Surrogate-model predictions

hafnon (HfSiO4), hafnium–oxygen divacancy (VHf–VO); surrogate HSE06; complex binding energy for V_Hf′′′′ + V_O^× ⇌ (V_Hf–V_O)′′′′ (positive means attraction) 0.52 eV
2H-WSe2 in P63/mmc, Ba on W's site next to Nb on W's site; surrogate HSE06 (remark: shallow levels aren't counted); (-2/-3) triple acceptor level above the valence band 1.34 eV
bixbyite In2O3 in Ia-3, Hf on In's site next to interstitial vanadium (V, which isn't a vacancy); ML-estimated HSE06; complex binding energy for Hf_In^• + vanadium_i^••• ⇌ (Hf_In–vanadium_i)^•••• (positive means attraction) -1.07 eV
4H-SiC in P63mc, Cl on C's site next to Sc on C's site; ML-HSE06; complex binding energy for neutral defects (positive means attraction) 1.91 eV
B4 ZnO, Nb–Cr defect pair (Nb_Zn–Cr_i); estimated HSE06 (remark: shallow levels aren't counted); (+5/+3) transition level above the valence band 0.59 eV
bixbyite Sc2O3, Cl–Zr defect pair (ClO–ZrSc); surrogate HSE06; complex binding energy for neutral defects (positive means attraction) 0.89 eV
rock-salt MgO, In–P defect pair (InMg–PO); surrogate HSE06; complex binding energy for neutral defects (positive means attraction) 4.2 eV
rutile SnO2 in P42/mnm, B on Sn's site next to Ga on Sn's site; ML-estimated HSE06; complex binding energy for E_F = E_v + E_g/2 (positive means attraction) -0.12 eV
rutile GeO2 in P42/mnm, Sc on Ge's site next to interstitial H; estimated HSE06; complex binding energy for Sc_Ge^× + H_i^• ⇌ (Sc_Ge–H_i)^• (positive means attraction) 0.49 eV
hexagonal BN, Li–Zr defect pair (LiB–ZrB); estimated HSE06; complex binding energy for E_F = E_v + E_g/2 (positive means attraction) 2.54 eV
TaC in Fm-3m, Ge migration by the vacancy mechanism, rock-salt, on Ta's site, paired with a vacancy of Ta; ML-predicted r2SCAN; migration barrier 4.38 eV
HfZrO4 in Pc, Mn migration by the interstitial mechanism, ordered ferroelectric, charge +1; surrogate HSE06; migration barrier 2.08 eV
m-HfO2, B–Ta defect pair (BHf–TaHf); ML-HSE06 (remark: shallow levels aren't counted); (+1/0) donor level above the valence band 0.76 eV
BAs in F-43m, Hf migration by the vacancy mechanism, zinc-blende, on B's site, paired with a vacancy of B, charge +2; ML-estimated r2SCAN; migration barrier 4.07 eV
2H-WS2, Mo–Be defect pair (Mo_W–Be_i); ML-estimated HSE06; complex binding energy for n-type limit, E_F = E_c (positive means attraction) -0.04 eV
2H-AlN, C–Sn defect pair (CN–SnAl); surrogate HSE06 (remark: shallow levels aren't counted); (+1/0) donor level above the valence band 0.91 eV